A fitted model's guesses for real and hypothetical materials (not first-principles results)

When the (010) surface of Mg4Sc2Pd7Pt10Rh [Cm] is calculated with ML-DFT (r2SCAN), the work function Φ is 4.62 eV.
When the (102) surface of YSbGe [Pnma] is calculated with ML-r2SCAN+rVV10, the work function Φ is 4.24 eV.
When the (110) facet of ordered Hf2.5Ti0.5Te2 [#65] is calculated with ML-r2SCAN+D4, the work function Φ is 3.71 eV.
When the (20-21) surface of RuNi2 [P63/mmc] is calculated with ML-DFT (r2SCAN), the work function Φ is 4.89 eV.